Machine-learning estimates, not calculations

| Crystal | Symmetry | Case | Method | Remark | Result |
|---|---|---|---|---|---|
| w-aluminium nitride | - | Ba substituting for Al paired with Ag substituting for Al | estimated HSE06 | shallow levels aren't counted | double acceptor level (-/2-) above Ev 2.06 eV |
| cubic boron monoarsenide | F4̄3m | Zr substituting for B paired with Sr substituting for B | ML-estimated HSE06 | shallow levels aren't counted | double donor level (2+/+) above Ev 0.28 eV |